Estimated by a model fitted to DFT

| compound | theory | remark | interfacial work of separation [J/m²] |
|---|---|---|---|
| Im-3m Mo(100) on F-43m CdSe(100) | ML-r2SCAN+rVV10 | this method failed a lab check: work of separation | 2.39 |